None of the values below was calculated or measured; each is a machine-learned estimate of what the named method would yield. Some random noise has been added.

ML-predicted r2SCAN predicts the best-site segregation energy (interface minus semiconductor interior) for Al at a site normally held by Si at the plane of contact between V3Ge (relaxed from COD 1538974) and Si(001) (remark: an idealized interface) to be about -1.25 eV.
The value we adopt for the ML-predicted r2SCAN impurity-modified work of separation of an interface holding 1.3e15 atoms/cm² of C between W(110) and δ-MoN-type MoN(10-11) (remark: not checked against measurements) is about 2.21 J/m2.
For a system consisting of Zn at an interstitial site immediately neighbouring the Zn-on-Si substitution in Si3N4 (P63/m), the ML-predicted HSE06 neutral-pair binding energy is 5.5 eV.
Within the ML-predicted HSE06 approximation, the pair binding energy for the Zn_i defect directly beside Pt at a site normally held by Ge in SiGe (F-43m) (remark: all defects neutral) takes the value 1.94 eV.
Next is the W_Al substitutional defect directly beside substitutional Sn on the La site in rhombohedral LaAlO3, where ML-predicted HSE06 puts the neutral-state binding energy at 1.80 eV.
For the Sb-on-Sn substitution and Nb occupying one Sn site in adjacent positions in the SnO lattice, ML-predicted HSE06 gives the neutral-state binding energy as about -0.1 eV.
As for the Be(0001)/rhombohedral MoB2-type MoB2(10-14) interface after the addition of 5.7 atoms/nm² of O (remark: not checked against measurements), the relaxed film-substrate work of separation with ML-predicted r2SCAN comes out at 1.5 J/m².
Next is Cr at an interstitial site at the interface between ScB12 and Si(001) (remark: an idealized interface), where ML-predicted r2SCAN puts the dopant segregation energy (positive if the dopant prefers the semiconductor interior to every interface site) at -2.05 eV.
According to ML-predicted HSE06, the total binding energy (neutral cluster relative to all its separate neutral parts, positive if bound) for the vacancy-dopant cluster Mg3CV in Si (Fd-3m) equals 4.1 eV.
Next is a single Ag interstitial trapped by a complex of one vacancy and two Bi on adjoining lattice sites in germanium (remark: all defects neutral), where ML-predicted HSE06 puts the stepwise interstitial binding energy at 2.2 eV.
System: As on the Si sublattice sitting between the Zr5Ge3 film and the Si(110) surface (remark: an idealized interface); functional: ML-predicted r2SCAN; segregation energy (minimum dopant energy over interface sites minus its energy within the semiconductor): -1.3 eV.
The ML-predicted r2SCAN+rVV10 value of the relaxed separation work for Sn(100) deposited over O at a coverage of 0.35 ML on Mo-ended CuAl2-type Mo2B(001) (remark: this method has passed no lab check, and failed one on pairs that react) is 1.7 J/m2.
The value we adopt for the ML-predicted r2SCAN interface segregation energy of interstitial Cu at the interface that SiGe(110) forms with Ir (remark: an idealized interface) is -2.55 eV.
